formula & space group & system & functional & work function [eV] \\
\hline
Ta6Zn & Fddd & (001) surface & ML-PBEsol & 4.6 \\
Ti4CdO2(10-17) surface & R-3m, No. 166 & - & ML-r²SCAN & 3.7 \\